Estimates, from a fitted model

compound | ML-estimated band gap E_g [eV]
CsLa0.7Bi0.3SeO: 2.3
LuPSe4: 1.9
EuP2BiO8: 2.9
Ca3.35Pr0.6336Sr0.0264Bi3: 0.30
Al0.62Ga0.38N: 4.8
SnSe1.33S0.67: 1.4
Sc0.2Y0.8N: 1.5
Sn0.15W0.85S2 (P63/mmc): 1.6